According to ML-r2SCAN+U, CoPtTaO6 (space group P42nm) has a me*[001] of 1.1 mₑ.

At the ML-r²SCAN level, orthorhombic In2HfRhO6 (space group Imm2, no. 44) shows a me*[001] of 0.5 mₑ.

At the ML-r²SCAN level, trigonal HgPdSeO6 (space group P-31c, no. 163) shows a me*[001] of 0.6 mₑ.

At the ML-r2SCAN+rVV10 level, rhombohedral RbNaCa2Cl6 (space group R3, no. 146) shows a me*[001] of 0.5 mₑ.

At the ML-r2SCAN+U+rVV10 level, trigonal RbSnAuCl6 (space group P312, no. 149) shows a me*[001] of 0.9 mₑ.

According to ML-r2SCAN+rVV10, hexagonal LaSF (space group P63/mmc, no. 194) has a me*[001] of 0.6 mₑ.

According to ML-r²SCAN, tetragonal Zn5CdOF10 (space group P42/nmc, no. 137) has a me*[001] of 0.4 mₑ.

At the ML-r²SCAN level, monoclinic LiUO2(GaO3) (space group P21/c, no. 14) shows a me*[001] of 17 mₑ.

At the ML-r²SCAN level, orthorhombic AgHfRhO4 (space group Imma, no. 74) shows a me*[001] of 0.7 mₑ.

According to ML-r²SCAN, MgBrF (space group P4/nmm) has a me*[001] of 0.4 mₑ.

At the ML-r²SCAN level, trigonal RbLiMoF6 (space group P312, no. 149) shows a me*[001] of 21 mₑ.

At the ML-r2SCAN+rVV10 level, rhombohedral CuInCl6 (space group R-3, no. 148) shows a me*[001] of 9 mₑ.

According to ML-r²SCAN, trigonal Cs3NaLi2H6 (space group P-3m1, no. 164) has a me*[001] of 0.7 mₑ.

At the ML-r2SCAN+rVV10 level, Ba2HgP2 (space group P3121) shows a me*[001] of 0.4 mₑ.

At the ML-r2SCAN+rVV10 level, monoclinic Cs2KPaS4 (space group P2/m, no. 10) shows a me*[001] of 7 mₑ.

According to ML-r2SCAN+rVV10, rhombohedral Cs4NiAs2 (space group R-3m, no. 166) has a me*[001] of 2.1 mₑ.

At the ML-r2SCAN+rVV10 level, KAg5S3 (space group P42/mnm) shows a me*[001] of 0.23 mₑ.

At the ML-r2SCAN+U level, rhombohedral MnTiS3 (space group R-3, no. 148) shows a me*[001] of 3 mₑ.

According to ML-r2SCAN+rVV10, orthorhombic Na2GeBr4 (space group Fdd2, no. 43) has a me*[001] of 1.2 mₑ.

At the ML-r2SCAN+U level, tetragonal AlTaVO6 (space group P42nm, no. 102) shows a me*[001] of 9 mₑ.

At the ML-r2SCAN+rVV10 level, rhombohedral BiSbO2Se (space group R3m, no. 160) shows a me*[001] of 0.5 mₑ.

According to ML-r2SCAN+rVV10, rhombohedral Sr3Bi2Te2S4 (space group R-3m, no. 166) has a me*[001] of 2.1 mₑ.

According to ML-r²SCAN, rhombohedral CaGe(BO3)2 (space group R-3, no. 148) has a me*[001] of 2.3 mₑ.

At the ML-r2SCAN+U level, trigonal MnPtF6 (space group P-31c, no. 163) shows a me*[001] of 4 mₑ.